# Estimates from a network trained on simulations for real and hypothetical materials

We ran ML-DFT (r2SCAN) on InNi₁₅Pt₄ [P4/mmm] and found that its electronic DOS at the Fermi energy is 1.13 per eV per atom. We ran ML-r²SCAN+U on Yb6Mn2Co3Ir4O24 [Cmm2] and found that its electronic DOS at the Fermi energy is 0.563 per eV per atom.